Estimates, from a fitted model

For each compound: ML-estimated bandgap [electronvolts]; ML-estimated bulk modulus [gigapascals]; ML-estimated optical dielectric constant; ML-estimated formation enthalpy [eV atom⁻¹]
Nd₁.₉₆Y₀.₀₄SrNiO₅ = 2.42 128 4.31 -3.00
In₂FeO₄ = 1.98 164 4.15 -1.79
Hg₀.₉₃₄Sr₀.₁₂Ba₁.₈₈CuO₄.₁₁ = 1.47 74 5.3 -1.87
AlN₀.₉₉₉₇Zr₀.₀₀₀₃ = 6.14 212 4.22 -1.65
CsBe2BTe3F2 = 3.13 21.9 4.22 -1.44
CsSiS3 = 3.45 12.9 3.62 -1.18
Sr₄In₆Se₁₃ = 2.27 35.3 5.9 -1.25
RbHo₂AgSe₄ = 1.83 48.0 6.1 -1.66